Surrogate-model predictions

ML-estimated r2SCAN+rVV10 predicts that Fe (100) with an In (110) overlayer has a work of interfacial separation of 2.69 J m-2.

ML-estimated r2SCAN+rVV10 predicts that NaCl (100) with a ScF<sub>3</sub> (110) overlayer has a work of interfacial separation of 0.26 J m-2.

ML-estimated r2SCAN+rVV10 predicts that RbH (100) with a Lu (0001) overlayer (remark: this method failed a lab check: work of separation) has a work of interfacial separation of 1.01 J m-2.

ML-estimated r2SCAN+rVV10 predicts that P (010) with a Cu<sub>2</sub>GeSe<sub>3</sub> (010) overlayer has a work of interfacial separation of 0.24 J m-2.

ML-estimated r2SCAN+rVV10 gives As (0001) with an Ac (111) overlayer a work of interfacial separation of 1.62 J m-2.

ML-estimated r2SCAN+rVV10 predicts that Na (110) deposited on TiAl-terminated Ti<sub>3</sub>AlN (111) (antiperovskite structure) (remark: this method has passed no lab check, and failed one on pairs that react) has a work of separation (WoS) of 1.23 J m-2.

ML-estimated r2SCAN+rVV10 gives KInTe<sub>2</sub> (100) with a BAs (110) overlayer a work of interfacial separation of 0.5 J m-2.

ML-estimated r2SCAN+rVV10 predicts that R-3c Al2O3(11-23) on R-3m KSmS2(10-11) has a work of interfacial separation of 1.06 J m-2.

ML-estimated r2SCAN+rVV10 gives Fm-3m ZrO2(110) on R-3m B6O(01-12) a work of interfacial separation of 2.75 J m-2.

ML-estimated r2SCAN+rVV10 gives Sr<sub>2</sub>ZnN<sub>2</sub> (110) with a Nb<sub>2</sub>O<sub>5</sub> (111) overlayer a work of interfacial separation of 1.76 J m-2.

ML-estimated r2SCAN+rVV10 predicts that Al<sub>3</sub>Sc (111) deposited on Ti<sub>2</sub>N (101) (anti-rutile structure) (remark: this method has passed no lab check, and failed one on pairs that react) has a work of separation (WoS) of 2.99 J m-2.

ML-estimated r2SCAN+rVV10 gives CaMg<sub>2</sub>N<sub>2</sub> (10-11) with a NiGe (001) overlayer (remark: this method failed a lab check: work of separation) a work of interfacial separation of 1.46 J m-2.

ML-estimated r2SCAN+rVV10 gives Fm-3m ThO2(110) on R-3 CaSnO3(01-12) a work of interfacial separation of 1.36 J m-2.

ML-estimated r2SCAN+rVV10 predicts that MgPdF<sub>6</sub> (0001) with a Sb<sub>2</sub>Te<sub>2</sub>Se (0001) overlayer has a work of interfacial separation of 0.64 J m-2.

ML-estimated r2SCAN+rVV10 predicts that Cu<sub>2</sub>WS<sub>4</sub> (001) with a BaO<sub>2</sub> (001) overlayer has a work of interfacial separation of 0.4 J m-2.

ML-estimated r2SCAN+rVV10 gives Ti<sub>6</sub>O (10-10) with a TiB<sub>2</sub> (0001) overlayer a work of interfacial separation of 7.12 J m-2.